compound & symmetry & method & highest plasma frequency [eV] \\
\hline
V5Nb5Ni2 & C2/m & ML-r²SCAN & 3.22 \\
Dy2InGe2 & P4/mbm & ML-r²SCAN & 3.81 \\
NbAl30WC16 & C2/m & ML-r²SCAN & 2.62 \\
CoGe2P3 & Imm2 & ML-r²SCAN & 1.43 \\
WCoGa3 & Cmcm & ML-r²SCAN & 3.43 \\
LaSrPtGe3 & Fmmm & ML-r²SCAN & 2.15 \\
VFeCoCr2 & I-4m2 & ML-r²SCAN & 3.74 \\
Sc3Fe4P4 & Immm & ML-r²SCAN & 2.39 \\
Y3ScRh8 & R3m & ML-r²SCAN & 3.71 \\
Hf6RhSb2 & P-62m & ML-r²SCAN & 5.79 \\
Y4Ga8CuAg3Au4 & Pm & ML-r²SCAN & 5.20 \\
CaGaPt2Ge2 & P-3m1 & ML-r²SCAN & 7.07 \\
Ta3V3Co2IrPt3 & Fmm2 & ML-r²SCAN & 2.83 \\
HfFe2Ir17 & P6_322 & ML-r²SCAN & 3.78 \\
SrPdAu4In & Cmmm & ML-r²SCAN & 5.44 \\
Ba2Zn3Ge & Fmmm & ML-r²SCAN & 2.57 \\
Ti5Ag6Ru & Immm & ML-r²SCAN & 3.07 \\
La2Ir3Sn4Ge & P-4m2 & ML-r²SCAN & 4.32 \\
ZrPd6Zn & P4/mmm & ML-r²SCAN & 4.32 \\
Sc3Ag4Zn4 & Immm & ML-r²SCAN & 5.28 \\
Li3Cd2SnAu9 & I4cm & ML-r²SCAN & 5.81 \\
MoCrFe & Imma & ML-r²SCAN & 3.32 \\
YMn2Ga2B & P4/mmm & ML-r²SCAN & 3.27 \\
EuCu10Ni2Sb6 & R-3m & ML-r²SCAN & 3.46 \\
Ca3Mg6FeSn9Ir3 & Immm & ML-r²SCAN & 3.04 \\
TiAlP & Pnma & ML-r²SCAN & 3.02 \\
YAgPd2F9 & P-4 & ML-r²SCAN+rVV10 & 1.21 \\
Ba6Mn2GaRuAu5 & P6_3/mmc & ML-r²SCAN & 2.11 \\
La4ZrSbPd5Ru & P-3m1 & ML-r²SCAN & 2.96 \\
Ca6IrRh2 & P2_1/c & ML-r²SCAN & 2.48 \\
MnNiBC & P4/nmm & ML-r²SCAN & 3.11 \\
Y2CuC & Immm & ML-r²SCAN+rVV10 & 3.66 \\